Sr4CaF10 [I4/m], at 300 K | ML-r2SCAN | isotopically pure lattice thermal conductivity: 5 W m-1 K-1